Estimates, from a fitted model

ML-estimated ΔH_f [eV/at.]
Sr3Si10 | -0.28
LuTe2 | -1.20
Sc0.1Nb0.9Fe2 | -0.14
K10Si2Sn3F30 | -3.14
GaHN2 | -0.22
RbAsH2 | -0.25
Sr(KO)2 | -2.02
F2Se | -1.39
KTe3 | -0.48
Nb3O8 | -2.79
K2TeO2 | -1.52
KIBr2 | -1.09
ZrMnNi2 | -0.37
SiPbO4 | -1.94
Mo3S2 | -0.49
Cs2AsF7 | -2.67
Co3SiW3 | -0.21
Ni2SiTi | -0.66
FeNi2C | 0.00
SeF4 | -1.68
CuSi (No. 198) | -0.04
Ru5P3 | -0.52
Mg(NH3)2F2 | -1.22
Ce0.96Zr0.04O2 | -3.80